Rough figures, taken from calculations and perturbed at random

| formula | system | theory | migration barrier (along [0 0 1]) [eV] |
|---|---|---|---|
| TiO2 | interstitial Cl atom carrying total charge +1, rutile | approximate r2SCAN | 0.96 |